A fitted model's guesses for known or invented materials (not simulated directly):

With ML-HSE06, we obtain for rhombohedral AsBaMoNiO$_{9}$ (R3m) an estimated energy gap of 1.91 eV.